Machine-learning estimates, not calculations

- HfRu (110) [Pm-3m]/HfW2 (110) [Fd-3m] stack: ML-estimated r²SCAN+rVV10 work of separation 4.84 J/m2
- Nb21S8 (110) [I4/m]/Os (0001) [P6_3/mmc] stack: ML-estimated r²SCAN+rVV10 work of separation 5.07 J/m2
- Co2B (101) [I4/mcm]/ZrTe (11-20) [P-6m2] stack: ML-estimated r²SCAN+rVV10 work of separation 2.69 J/m2
- TaGe2 (0001) [P6_222]/SrAu2O4 (110) [I4_1/a] stack: ML-estimated r²SCAN+rVV10 (remark: this method failed a lab check: work of separation) work of separation 3.36 J/m2
- Sr3SnO (110) [Pm-3m]/FeCo (110) [Pm-3m] stack: ML-estimated r²SCAN+rVV10 work of separation 1.49 J/m2
- Ta2C (0001) [P-3m1]/La (0001) [P6_3/mmc] stack: ML-estimated r²SCAN+rVV10 work of separation 3.04 J/m2
- I4/mmm In(101) on Fm-3m Ca(110): ML-estimated r²SCAN+rVV10 work of separation 1.77 J/m2
- TiAl3 (101) [I4/mmm]/Nb3Ge (111) [Pm-3n] stack: ML-estimated r²SCAN+rVV10 work of separation 3.92 J/m2
- Fm-3m Rh(100) on Pbca PdSe2(001): ML-estimated r²SCAN+rVV10 (remark: this method failed a lab check: work of separation) work of separation 2.17 J/m2
- RbYS2 (10-14) [R-3m]/SnS (100) [Pnma] stack: ML-estimated r²SCAN+rVV10 work of separation 0.44 J/m2
- ScRh3 (111) [Pm-3m]/ScAl3 (100) [Pm-3m] stack: ML-estimated r²SCAN+rVV10 work of separation 4.3 J/m2
- P4/mcc NbTe4(110) on C2 Ni5Ge3(100): ML-estimated r²SCAN+rVV10 work of separation 1.69 J/m2